Estimated by a model fitted to DFT

Q: What does estimated r²SCAN+rVV10 give for hexagonal La10Si8O3(10-10) on a rutile IrO2(100) substrate?
A: The work of separation is 4.04 J/m².

Task: estimate the estimated r²SCAN+rVV10 result for cubic La(100) on a rhombohedral BaSnF6(10-10) substrate (remark: this method failed a lab check: work of separation).
Answer: work of separation 2.82 J/m²

Task: estimate the estimated r²SCAN+rVV10 result for R-3c AlF3(01-12) on P42/mnm MgSb2O6(101).
Answer: work of separation 1.68 J/m²

Q: What does estimated r²SCAN+rVV10 give for trigonal Sb2Te(0001) on an anti-Ruddlesden-Popper Ca4P2O(001) substrate (remark: this method failed a lab check: work of separation)?
A: The work of separation is 0.42 J/m².

Task: estimate the estimated r²SCAN+rVV10 result for Im-3m Mo(111) on P6/mmm MgB2(10-11).
Answer: work of separation 3.38 J/m²

Q: What does estimated r²SCAN+rVV10 give for cubic Cs2TeCl6(100) on a cubic Rb2TeCl6(100) substrate?
A: The work of separation is 0.18 J/m².

Q: What does estimated r²SCAN+rVV10 give for tetragonal Pd4S(001) on an orthorhombic GeS(001) substrate (remark: this method failed a lab check: work of separation)?
A: The work of separation is 1.88 J/m².

Task: estimate the estimated r²SCAN+rVV10 result for tetragonal CoPt(101) on a hexagonal Zr(0001) substrate.
Answer: work of separation 4.88 J/m²

Q: What does estimated r²SCAN+rVV10 give for the Ir(001)–YTaO4(−111) (M′-fergusonite type) interface (remark: this method failed a lab check: a work of adhesion's change between two substrates)?
A: The work of separation is 1.38 J/m².

Task: estimate the estimated r²SCAN+rVV10 result for tetragonal SnO2(110) on a CaFe2O4-type SrIn2O4(001) substrate.
Answer: work of separation 1.31 J/m²

Task: estimate the estimated r²SCAN+rVV10 result for hexagonal Zr3Al3C5(0001) on a hexagonal Pt2B(10-10) substrate.
Answer: work of separation 3.36 J/m²

Task: estimate the estimated r²SCAN+rVV10 result for trigonal Co2AlSi2(01-11) on a cubic Si(100) substrate (remark: this method failed a lab check: work of separation).
Answer: work of separation 2.52 J/m²

Q: What does estimated r²SCAN+rVV10 give for MAX-phase V2GaC(10-10) on a cubic GaSb(100) substrate (remark: this method failed a lab check: work of separation)?
A: The work of separation is 1.35 J/m².

Task: estimate the estimated r²SCAN+rVV10 result for Pm-3m YPd3(111) on P-62m Pt2Ge(11-21).
Answer: work of separation 3.12 J/m²

Task: estimate the estimated r²SCAN+rVV10 result for cubic HfO2(111) on a hexagonal K3Bi(10-10) substrate.
Answer: work of separation 0.5 J/m²

Q: What does estimated r²SCAN+rVV10 give for the Al(111)–Mg-terminated MgB2(0001) (aluminium diboride type) interface (remark: this method has passed no lab check, and failed one on pairs that react)?
A: The work of separation is 1.83 J/m².